Machine-learning estimates, not calculations

ML-estimated HSE06 gives the P_Se-Si_Se complex in zinc selenide (remark: shallow levels aren't counted) a transition level above valence band (-2/-3) of 1.92 eV.

ML-estimated HSE06 predicts that the In_Al-La_Al complex in sapphire (aluminum oxide) (remark: shallow levels aren't counted) has a transition level above valence band (+2/+1) of 0.34 eV.